# Properties predicted by machine learning for real and hypothetical materials

1. P6/mmm AlB2(0001) on R-3m Bi2Se3(0001): ML-r2SCAN+rVV10 with HSE06 band edges (remark: this method failed a lab check) n-type SBH -0.60 eV
2. LiTaO2 (space group P63/mmc), (11-20) surface, from the bulk band edges: ML-r2SCAN meta-GGA IP 4.10 eV
3. film of LaRu2 on AlP(001): ML-r2SCAN with HSE06 band edges (remark: this method failed a lab check) n-type SBH 0.41 eV
4. Au4Ge8In13Mg11Sr6 (space group P-6m2, no. 187): ML-r2SCAN meta-GGA bulk modulus K 55 GPa
5. IrNbNi7Pt2 (space group Pm, no. 6): ML-r2SCAN meta-GGA mean linear CTE at 300 K 9.8 10⁻⁶/K
6. Ti(0001) contact to 1L-BiOI: ML-r2SCAN+rVV10 Wad (unrelaxed) 1.22 J/m2
7. Br5IK2Re (space group I4mm, no. 107): ML-r2SCAN+rVV10 predicted energy band gap 1.58 eV
8. MnN6P2Pa (space group C2/c, no. 15): ML-r2SCAN meta-GGA E_f -0.93 eV per atom
9. non-crystalline Ge16Si5Se55Te24: an ML model of a learned potential density (d) 4.30 g/cm3
10. FeIrAl2 (space group I4/mmm): ML-r2SCAN, quasi-harmonic to first order mean linear thermal expansion coefficient at 300 K from r2SCAN 8.8 10⁻⁶/K
11. CaSiO3 (space group P-1), S on O's site: ML-r2SCAN with HSE06 band edges (remark: further charges may be stable) E(0/-) - E_VBM 6.14 eV
12. C10Ge9Nb7Ta4V7 (space group P4mm, no. 99): ML-r2SCAN meta-GGA bulk modulus K 217 GPa